Machine-learning estimates for known or invented materials (not first-principles results):

We ran ML-r2SCAN on Lu3Mg2ScPt2O12 [R-3] and found that its shear modulus G is 77 GPa. When TaMoReS6 [P1] is calculated with ML-r2SCAN+rVV10, the shear modulus G is 37 GPa. When a Hf2Sb(0 1 0) slab [Pnnm] is calculated with ML-r2SCAN, the surface energy per unit area is 1.5 J m-2. We ran ML-r2SCAN on the (010) surface of ZnSnP2 [Pca21] and found that its E_vac − E_VBM is 5.4 eV. When monolayer PdS2 on Ag(111) is calculated with ML-r2SCAN+rVV10 with HSE06 band edges (remark: this method failed a lab check), the n-SBH is 0.4 eV. We ran ML-r2SCAN on a Hf2BiTe(10-10) slab [P63/mmc] and found that its workfunction is 3.9 eV. We ran ML-r2SCAN+rVV10 on Ti3C2Cl2/ML WSe2 and found that its work of separation without relaxation is 0.3 J m-2. When Sr6Bi4Ir2O19 [P1] is calculated with ML-r2SCAN (remark: without LO-TO splitting), the highest phonon wavenumber at q = 0 (without LO–TO splitting) is 669 cm⁻¹. When magnesium molybdate (MgMoO4) [P-1] is calculated with ML-GW (G₀W₀@HSE06), the predicted band gap is 7.0 eV. When a V3Ba5(2 0 -1) slab [C2/c] is calculated with ML-r2SCAN, the surface energy per unit area is 0.3 J m-2. We ran an ML model of the study of adsorption in HSE06+D4 (starting from r2SCAN's structures) on the (01-12) surface of Mn2Rh3Sb [P-3m1] and found that its HSE06+D4 adsorption energy of sulfur is -2.2 eV. We ran ML-r2SCAN on TaRuSe4 [Fm-3m] (remark: without LO-TO splitting) and found that its highest phonon wavenumber at q = 0 (without LO–TO splitting) is 266 cm⁻¹. We ran ML-r2SCAN on Sr2NdSbO6 [Fm-3m] and found that its bulk modulus K is 138 GPa. We ran ML-r2SCAN on TaIr3 on top of InGaAs2(110) and found that its interface energy E_int is 1.3 J m-2. When FeZrF7 [C2/c] is calculated with ML-r2SCAN+U and HSE06, the static dielectric constant is 10. When Nb2O5/ML MoTe2 is calculated with ML-r2SCAN with hybrid band edges (remark: a learned potential made the glass; this method failed a lab check), the conduction-edge offset (Nb2O5 minus MoTe2) is -0.3 eV.